1. monoclinic S₂Sc₃Te₂ (space group C2/m, No. 12): ML-r2SCAN+rVV10 elastic stiffness constant C12 30 GPa
2. triclinic CaMgP₂Pt₅ (space group P1, No. 1): ML-r2SCAN elastic stiffness constant C12 121 GPa
3. tetragonal Co₄GaInMn₂ (space group P4/mmm, No. 123): ML-r2SCAN elastic stiffness constant C12 55 GPa
4. Ba24La7YIn28Pd4 (space group Imm2): ML-r2SCAN elastic stiffness constant C12 19 GPa